Machine-learning estimates, not calculations

ML-predicted r2SCAN+rVV10 run on tetragonal IrO2(100)/monoclinic Cu2GeSe3(010) interface (remark: this method failed a lab check: work of separation) finished: separation work = 1.46 J/m^2
ML-predicted r2SCAN+rVV10 run on cubic ZnS(100)/tetragonal BaMoO4(001) interface finished: separation work = 0.78 J/m^2
ML-predicted r2SCAN+rVV10 run on tetragonal BiOBr(001)/cubic Si(100) interface finished: separation work = 0.32 J/m^2
ML-predicted r2SCAN+rVV10 run on cubic Mo3Ge(110)/cubic BeS(110) interface (remark: this method failed a lab check: work of separation) finished: separation work = 1.77 J/m^2
ML-predicted r2SCAN+rVV10 run on rhombohedral NaYS2(0001)/cubic BAs(111)A interface finished: separation work = 0.33 J/m^2
ML-predicted r2SCAN+rVV10 run on Fm-3m NaF(100) on Fd-3m MgSc2S4(100) finished: separation work = 0.29 J/m^2
ML-predicted r2SCAN+rVV10 run on P63/mmc Cr2AlC(0001) on P42/mnm MoO2(100) finished: separation work = 3.59 J/m^2
ML-predicted r2SCAN+rVV10 run on cubic Rh(111)/orthorhombic PtF4(010) interface (remark: this method failed a lab check: work of separation) finished: separation work = 2.52 J/m^2
ML-predicted r2SCAN+rVV10 run on hexagonal Nb2GaC(0001)/orthorhombic Cu3Al(100) interface finished: separation work = 4.18 J/m^2
ML-predicted r2SCAN+rVV10 run on tetragonal CoGa3(001)/tetragonal MnPt(001) interface finished: separation work = 3.54 J/m^2
ML-predicted r2SCAN+rVV10 run on P4/mmm NbIr(110) on R-3m Ba3As2O8(01-12) (remark: this method failed a lab check: work of separation) finished: separation work = 1.28 J/m^2
ML-predicted r2SCAN+rVV10 run on I4mm BaSrTi2O6(110) [perovskite (100)] on I41/amd TiO2(112) finished: separation work = 0.91 J/m^2
ML-predicted r2SCAN+rVV10 run on tetragonal W5Si3(100)/cubic YNi2(100) interface finished: separation work = 3.3 J/m^2
ML-predicted r2SCAN+rVV10 run on Ni(111) in contact with Mo-terminated Mo3Si(110) (A15 type) (remark: this method has passed no lab check, and failed one on pairs that react) finished: ideal work of separation (W_sep) = 4.48 J/m^2
ML-predicted r2SCAN+rVV10 run on hexagonal BN(0001)/cubic K2Se(111) interface finished: separation work = 0.24 J/m^2
ML-predicted r2SCAN+rVV10 run on hexagonal CdS(0001)A/trigonal SrZn2As2(0001) interface finished: separation work = 0.74 J/m^2